# Surrogate-model predictions

We ran ML-r2SCAN+U on CoVO3F (P21/m) and found that its hole density of states mass is 14 m_e.

We ran ML-r2SCAN+U on Be4BiNiO6 (C2) and found that its hole density of states mass is 5 m_e.

When LiLaTiO4 (P4/nmm, No. 129) is calculated with ML-DFT (r2SCAN), the hole density of states mass is 8 m_e.

When RbAgPbS2 (P2_1, No. 4) is calculated with ML-r2SCAN+rVV10, the hole density of states mass is 2.1 m_e.

When Pd4CoSbO8 (P-1, No. 2) is calculated with ML-r2SCAN+U, the hole density of states mass is 3.2 m_e.

We ran ML-r2SCAN+U on NiCF6 (R-3) and found that its hole density of states mass is 20 m_e.

We ran ML-r2SCAN+U on NiPd(GaO3)2 (R-3, No. 148) and found that its hole density of states mass is 7 m_e.

We ran ML-r2SCAN+rVV10 on C10H5ClF2N2OS (P-1, No. 2) and found that its hole density of states mass is 8 m_e.

When Li2Te2Cl5F5 (Pc, No. 7) is calculated with ML-DFT (r2SCAN), the hole density of states mass is 5 m_e.

We ran ML-r2SCAN+rVV10 on Si17H16O4S2 (C2/c, No. 15) and found that its hole density of states mass is 5 m_e.

We ran ML-r2SCAN+U on VTi4O8 (F-43m, No. 216) and found that its hole density of states mass is 9 m_e.

We ran ML-r2SCAN+U on CoTiF6 (R-3, No. 148) and found that its hole density of states mass is 29 m_e.

When C12H22Cl4O2 (Fdd2, No. 43) is calculated with ML-r2SCAN+rVV10, the hole density of states mass is 10 m_e.

When KTa2HgF12 (C2/m) is calculated with ML-r2SCAN+rVV10, the hole density of states mass is 14 m_e.

We ran ML-DFT (r2SCAN) on BaZn(CO3)F2 (P63/m) and found that its hole density of states mass is 19 m_e.

We ran ML-DFT (r2SCAN) on LiSF5 (Cc, No. 9) and found that its hole density of states mass is 18 m_e.